# Learned estimates of DFT results for possibly hypothetical materials (not first-principles results)

Crystal; Symmetry; Theory; Result
Zr5ZnSn3; P63/mcm, #193; ML-r2SCAN, quasi-harmonic to first order; direction-averaged linear expansion coefficient αL(300 K) computed with the r2SCAN functional 9.0 ppm/°C
Li4Sn3V5O16; P1; ML-r2SCAN, quasi-harmonic to first order; direction-averaged linear expansion coefficient αL(300 K) computed with the r2SCAN functional 8.8 ppm/°C
ordered Mg0.2Zn0.8Te; I-4, #82; ML-r2SCAN+rVV10, quasi-harmonic to first order; direction-averaged linear expansion coefficient αL(300 K) computed with the r2SCAN functional 7.6 ppm/°C
PuZr2C; R-3m, #166; ML-r2SCAN, quasi-harmonic to first order; direction-averaged linear expansion coefficient αL(300 K) computed with the r2SCAN functional 6.9 ppm/°C
GeSe; R3m, #160; ML-r2SCAN+rVV10; αV/3 at 300 K 12.3 ppm/°C
Ta2Ni3B2; Cmmm, #65; ML-r2SCAN; αV/3 at 300 K 7.5 ppm/°C
Cu3Sn; P63/mmc; ML-r2SCAN, quasi-harmonic to first order; direction-averaged linear expansion coefficient αL(300 K) computed with the r2SCAN functional 19.2 ppm/°C
Cs2Ho2Co2SnHg4Se12; Cmcm, #63; ML-r2SCAN; αV/3 at 300 K 15.2 ppm/°C
Mn4Si; Pm-3m; ML-r2SCAN, quasi-harmonic to first order; direction-averaged linear expansion coefficient αL(300 K) computed with the r2SCAN functional 14.9 ppm/°C
ZrTa2; P63/mmc, #194; ML-r2SCAN, quasi-harmonic to first order; direction-averaged linear expansion coefficient αL(300 K) computed with the r2SCAN functional 5.9 ppm/°C
CaYScTe4; Pnma, #62; ML-r2SCAN, quasi-harmonic to first order; direction-averaged linear expansion coefficient αL(300 K) computed with the r2SCAN functional 12.6 ppm/°C
Sr2ScSbO6; I4/m; ML-r2SCAN+U; αV/3 at 300 K 8.3 ppm/°C
Li4SiGe3Te4; P-6m2, #187; ML-r2SCAN+rVV10; αV/3 at 300 K 22.5 ppm/°C
Ca15Ti6Mn4O35; P2, #3; ML-r2SCAN, quasi-harmonic to first order; direction-averaged linear expansion coefficient αL(300 K) computed with the r2SCAN functional 9.1 ppm/°C
Sc2Al6Te3S9; P-31c, #163; ML-r2SCAN, quasi-harmonic to first order; direction-averaged linear expansion coefficient αL(300 K) computed with the r2SCAN functional 10.1 ppm/°C
Cs3Li3Sb8Te4; P-42m, #111; ML-r2SCAN+rVV10, quasi-harmonic to first order; direction-averaged linear expansion coefficient αL(300 K) computed with the r2SCAN functional 25.2 ppm/°C
Zn3InGaO6; R3m, #160; ML-r2SCAN; αV/3 at 300 K 5.0 ppm/°C
Ta3VCrW3C8; R3; ML-r2SCAN; αV/3 at 300 K 5.6 ppm/°C
Lu7GaTe6O6; P63mc; ML-r2SCAN; αV/3 at 300 K 10.7 ppm/°C
ZnAlPS; P3m1, #156; ML-r2SCAN; αV/3 at 300 K 5.6 ppm/°C
BaPd; Cmcm, #63; ML-r2SCAN; αV/3 at 300 K 17.2 ppm/°C
CsSnS3; P-1, #2; ML-r2SCAN+rVV10; αV/3 at 300 K 23.2 ppm/°C
KBC4O8; Cmcm, #63; ML-r2SCAN+U; αV/3 at 300 K 23.9 ppm/°C
Nd2Sm2Zr2Se5O5; Fdd2, #43; ML-r2SCAN; αV/3 at 300 K 9.5 ppm/°C